Surrogate-model predictions

At the ML-HSE06 level, a complex of Mo replacing a Hf atom and substitutional Sn on the Hf sublattice in monoclinic HfO2 shows a binding energy (positive if they attract) (Mo_Hf(0) + Sn_Hf(-2) → Mo_Hf–Sn_Hf(-2)) of 0.12 eV.

According to ML-estimated HSE06, one K atom in place of a host Hf atom with a single Sn atom replacing Si as its nearest neighbour in hafnon (HfSiO4) has a charge-conserving binding energy for K_Hf(0) + Sn_Si(0) → K_Hf–Sn_Si(0) of 0.3 eV.

According to ML-predicted HSE06, the nearest-neighbour pair of a single F interstitial and the S_O substitutional defect in monoclinic ZrO2 [P21/c] has a stabilization energy of the pair in S_O(+6) + F_i(-1) → S_O–F_i(+5) of 2.56 eV.

At the estimated HSE06 level, the Bi_C-V_C complex in 4H-SiC shows a binding energy (attraction positive) for Bi_C(0) + v_C(0) → Bi_C–v_C(0) of 3.01 eV.

According to ML-predicted r2SCAN, Cr_i in charge state 0 in quartz-type GeO2 has a migration barrier of 0.66 eV.

According to estimated HSE06, the Ca-on-Al substitution next to substitutional Te on the N site in wurtzite AlN (remark: shallow levels aren't counted) has a E(+2/+1) − E_VBM of 1.19 eV.

According to ML-estimated HSE06, a nearest-neighbor pair of N replacing an O atom and Br at an O site in rutile SnO2 [P42/mnm] (remark: shallow levels aren't counted) has a transition level above valence band (+6/+3) of 0.31 eV.

According to ML-predicted HSE06, Mg on Be's site next to Sr on Be's site in bromellite (BeO) has a fixed-charge binding energy for Mg_Be(0) + Sr_Be(0) → Mg_Be–Sr_Be(0) of 0.11 eV.

At the ML-HSE06 level, a single F atom replacing O with Te occupying one O site as its nearest neighbour in monoclinic Ga2O3 shows a pair binding energy (F_O(+1) + Te_O(+2) → F_O–Te_O(+3)) of -0.34 eV.

At the ML-predicted HSE06 level, a Ca atom occupying a Sr site paired with substitutional K on the Ti sublattice in tetragonal SrTiO3 [I4/mcm] (remark: shallow levels aren't counted) shows a +1/-1 charge-state transition energy above the VBM of 0.89 eV.

According to ML-HSE06, Hf on the Mo site paired with Y on the Mo site in bulk 2H-MoS2 (remark: shallow levels aren't counted) has a -1/-2 level below the conduction band minimum of 0.89 eV.

At the surrogate HSE06 level, interstitial Li next to interstitial Na in sphalerite ZnSe shows a binding energy of the +2 complex of -0.32 eV.

At the ML-predicted HSE06 level, O at a site normally held by N immediately neighbouring one Cr atom in an interstitial position in c-BN shows a binding energy (positive if they attract) (between neutral defects) of 2.35 eV.

At the ML-HSE06 level, the Si-on-O substitution directly beside the P-on-Ce substitution in fluorite CeO2 shows a binding energy (positive if they attract) (P_Ce(+1) + Si_O(+2) → P_Ce–Si_O(+3)) of 2.59 eV.

At the surrogate HSE06 level, Na substituting for Si next to a V_O vacancy in α-quartz SiO2 [P3221] (remark: shallow levels aren't counted) shows a transition level above valence band (+3/+1) of 0.05 eV.

At the ML-HSE06 level, the nearest-neighbour configuration of the Re_Zn substitutional defect and Si on the In sublattice in InGaZnO4 [P2/m] (an ordered alloy) shows a reaction energy gain for Re_Zn(+2) + Si_In(+1) → Re_Zn–Si_In(+3) of -0.39 eV.

According to estimated HSE06, an extra, interstitial carbon atom next to a copper interstitial in zinc-blende CdTe [F-43m] has a binding energy (positive if they attract) (C_i(0) + Cu_i(+1) → C_i–Cu_i(+1)) of 0.4 eV.

According to ML-HSE06, Hf occupying one Mg site adjacent to P at a site normally held by Mg in rock-salt MgO (remark: shallow levels aren't counted) has a E(+5/+3) − E_VBM of 2.1 eV.

At the surrogate HSE06 level, Al on Cu's site next to C on Cu's site in cuprite Cu2O shows an energy released by the reaction Al_Cu(0) + C_Cu(0) → Al_Cu–C_Cu(0) of 0.72 eV.

At the ML-estimated r2SCAN level, Te atom at an interstitial site, q = 0 in hexagonal La2O3 shows a migration enthalpy of 0.73 eV.

At the ML-estimated HSE06 level, an extra Na atom between lattice sites and the Al_W substitutional defect on neighbouring sites in 2H-WS2 [P63/mmc] (remark: shallow levels aren't counted) shows a ε(-1/-2) above the valence band maximum of 0.5 eV.

According to ML-estimated HSE06, a single Ga atom replacing Hf immediately neighbouring Re substituting for Zr in HfZrO4 [Pc] (an ordered alloy) has an association energy for Ga_Hf(0) + Re_Zr(+3) → Ga_Hf–Re_Zr(+3) of 0.31 eV.

According to ML-estimated HSE06, As occupying one Ga site and one F atom in place of a host N atom side by side in wurtzite GaN (remark: shallow levels aren't counted) has a +4/+2 transition level relative to the CBM (downward) of 2.52 eV.

At the ML-r2SCAN level, Te migration by the interstitial mechanism in TiO2 [I41/amd] (anatase, charge +6) shows a migration enthalpy of 2.54 eV.